## Sr₃CaBi₅IO₁₄ (space group P1, #1)
ML-r2SCAN+rVV10 results
mean electron mass: 0.74 electron masses

## CaMn₃As₃S₃O₁₆ (space group Cc, #9)
ML-r2SCAN+U results
mean electron mass: 0.65 electron masses

## BaGd₂CoO₅ (barium gadolinium cobalt oxide) (space group Immm, #71)
ML-r2SCAN+U results
mean electron mass: 0.88 electron masses

## BaRhClO₆ (space group P3̄1c, #163)
ML-r2SCAN results
mean electron mass: 6.6 electron masses

## TlVBr₃ (thallium vanadium bromide) (space group P3̄c1, #165)
ML-r2SCAN+U+rVV10 results
mean electron mass: 1.55 electron masses

## TaSe₂Br₆ (space group P1̄, #2)
ML-r2SCAN+rVV10 results
mean electron mass: 2.8 electron masses

## MgSi₂Se₅ (space group C2/c, #15)
ML-r2SCAN+rVV10 results
mean electron mass: 0.61 electron masses

## KLi₂BiCl₆ (potassium lithium bismuth chloride) (space group R3̄, #148)
ML-r2SCAN+rVV10 results
mean electron mass: 1.58 electron masses